Calculated results with some random noise added

Crystal	Symmetry	System	Theory	Remark	Result
wurtzite beryllium oxide	-	Li-F pair (Li_Be–F_O)	approximate hybrid DFT (HSE06)	-	binding energy E_b (isolated defects minus complex) for Fermi energy at mid-gap 1.35 eV
2H-tungsten diselenide	-	H-Mo pair (Hᵢ–Mo_W)	approximate hybrid DFT (HSE06)	-	binding energy E_b (isolated defects minus complex) for Fermi energy at the conduction band edge 0.32 eV
zircon-type hafnium silicate	-	oxygen–hafnium divacancy (V_O–V_Hf)	approximate hybrid DFT (HSE06)	the host may rearrange around v_Hf–v_O(+2)	binding energy E_b (isolated defects minus complex) for (V_Hf–V_O) (q = +2) formed from V_Hf (q = 0) + V_O (q = +2) 1.4 eV
cubic yttrium oxide	Ia3̄, No. 206	Si-Hf pair (Si_Y–Hf_Y)	approximate hybrid DFT (HSE06)	-	binding energy E_b (isolated defects minus complex) for (Hf_Y–Si_Y) (q = 0) formed from Hf_Y (q = +1) + Si_Y (q = -1) 0.64 eV
monoclinic hafnium oxide	-	Sc-Mg pair (Sc_Hf–Mg_Hf)	approximate hybrid DFT (HSE06)	the host may rearrange around Mg_Hf–Sc_Hf(+1); the host may rearrange around Mg_Hf(+1)	binding energy E_b (isolated defects minus complex) for (Mg_Hf–Sc_Hf) (q = +1) formed from Mg_Hf (q = +1) + Sc_Hf (q = 0) 0.26 eV
calcium fluoride	Fm3̄m, No. 225	vacancy-O pair (V_Ca–O_F)	approximate hybrid DFT (HSE06)	the host may rearrange around O_F–v_Ca(-1); O_F–v_Ca can rearrange into a lower defect; the host may rearrange around v_Ca(0)	binding energy E_b (isolated defects minus complex) for neutral defects 1.05 eV
zinc blende gallium arsenide	-	Cu-As pair (Cu_Ga–As_Ga)	approximate hybrid DFT (HSE06)	-	binding energy E_b (isolated defects minus complex) for neutral defects 1.92 eV
α-quartz silica	P3₂21, No. 154	Cu-C pair (Cuᵢ–C_O)	approximate hybrid DFT (HSE06)	-	binding energy E_b (isolated defects minus complex) for neutral defects 4.15 eV
wurtzite GaN	P63mc	Ge on Ga's site next to interstitial H	approximate hybrid DFT (HSE06)	-	binding energy E_b (isolated defects minus complex) for Fermi energy at the valence band edge -0.71 eV
BN	F-43m	S on N's site next to a vacancy of B	approximate hybrid DFT (HSE06)	v_B(-3) may not be converged	binding energy E_b (isolated defects minus complex) for (S_N–V_B) (q = -2) formed from S_N (q = +1) + V_B (q = -3) 4.53 eV
c-indium oxide	-	N-C pair (N_O–C_O)	approximate hybrid DFT (HSE06)	C_O–N_O(+5) may not be converged; C_O(+6) may not be converged; N_O(+5) may not be converged	binding energy E_b (isolated defects minus complex) for Fermi level at the host's own trapped hole's level -3.09 eV
α-alumina	R3̄c, No. 167	Ti-La pair (Ti_Al–La_Al)	approximate hybrid DFT (HSE06)	-	binding energy E_b (isolated defects minus complex) for Fermi energy at mid-gap 0.33 eV
InGaZnO4	P2/m	Zn on Ga's site next to a vacancy of Ga, an ordered alloy	approximate hybrid DFT (HSE06)	the host may rearrange around Zn_Ga–v_Ga(+2); Zn_Ga–v_Ga(+2) has rearranged away from the named sites; the host may rearrange around v_Ga(0); v_Ga can rearrange into a lower defect	binding energy E_b (isolated defects minus complex) for (Zn_Ga–V_Ga) (q = +2) formed from Zn_Ga (q = +1) + V_Ga (q = 0) + h⁺ 1.36 eV
2H-tungsten disulfide	-	Nb-Cl pair (Nb_W–Cl_S)	approximate hybrid DFT (HSE06)	-	binding energy E_b (isolated defects minus complex) for Fermi energy at the conduction band edge 0.68 eV
HZO	Pc, No. 7	vacancy-Al pair (V_O–Al_Zr), atomically ordered alloy	approximate hybrid DFT (HSE06)	-	binding energy E_b (isolated defects minus complex) for neutral defects 3.67 eV
carbon	Fd3̄m, No. 227	N-N pair (N_C–N_C)	approximate hybrid DFT (HSE06)	-	binding energy E_b (isolated defects minus complex) for Fermi energy at the valence band edge -1.32 eV
wurtzite aluminum nitride	P6₃mc, No. 186	N-N pair (Nᵢ–Nᵢ)	approximate hybrid DFT (HSE06)	-	binding energy E_b (isolated defects minus complex) for (Nᵢ–Nᵢ) (q = 0) formed from Nᵢ (q = 0) + Nᵢ (q = 0) 1.88 eV
4H-silicon carbide	P6₃mc, No. 186	pair made of a vanadium-on-Si substitution and an Al-on-Si substitution	approximate hybrid DFT (HSE06)	-	binding energy E_b (isolated defects minus complex) for (Al_Si–vanadium_Si) (q = -1) formed from Al_Si (q = -1) + vanadium_Si (q = 0) 0.47 eV